Estimates only: a machine-learned model predicted what each named method would give, and no value below is a calculation or measurement. Some random noise has been added.

For an interstitial aluminum atom at the LaC₂/Si(100) interface (remark: an idealized interface), the interfacial dopant segregation energy expected from ML-predicted DFT (r2SCAN) is about -1.81 eV.
The binding energy Eb for neutral pair from neutral constituents (isolated defects minus complex) that ML-predicted hybrid DFT (HSE06) assigns to chromium at an interstitial site next to carbon substituting for copper (Crᵢ–C_Cu) in Cu₂O (Pn-3m, cubic) is 2.82 eV.
For C on S's site next to interstitial H in 2H-MoS2 (P63/mmc), the binding energy for neutral defects (positive if bound) at the ML-predicted hybrid DFT (HSE06) level of theory is about 2.76 eV.
The predicted complex binding energy for neutral defects (energy released on pairing) for Re on Ge's site next to interstitial Zr in diamond-cubic Ge (Fd-3m), using ML-predicted hybrid DFT (HSE06), is 2.05 eV.
The ML-predicted hybrid DFT (HSE06) data give the sequential binding energy (energy with which the preformed neutral cluster holds one further neutral interstitial) for the C_i defect held at a cluster of one Si substituted next to a vacancy in diamond-cubic Ge (Fd-3m) as about 5.1 eV.
Method: ML-predicted DFT (r2SCAN); property: bulk-to-interface transfer energy (dopant energy at the best interface site minus that in the semiconductor); structure: one cobalt atom in an interstitial position at the buried interface of LaIr₂-covered Si(110) (remark: an idealized interface); value: -3.0 eV.
